Estimates for ideal, clean interfaces

Crystal	Theory	Ideal work of separation (W<sub>sep</sub>) [J/m^2]
PdSb<sub>2</sub>(110) (Pa-3)/TbHg(110) (Pm-3m) interface	ML-r²SCAN+rVV10	2.3